| crystal | theory | remark | effective work function [eV] |
|---|---|---|---|
| CoBi–HfO2 interface | ML-r2SCAN | a learned potential made the glass; this method failed a lab check | 4.41 |
| PtMn–SiO2 interface | ML-r2SCAN | a learned potential made the glass; this method failed a lab check | 4.62 |